Surrogate-model predictions for materials that may not exist.

Hg2CdTe3(110) surface (Cmc21, orthorhombic) / ML-r2SCAN+rVV10 / mean of the two principal surface stresses (tension positive) 0.29 N/m
Cu2ZnGe2 (Cmmm, orthorhombic) / ML-DFT-r2SCAN / maximum ρλ over the transport axes 12.5 ×10⁻¹⁶ Ω m²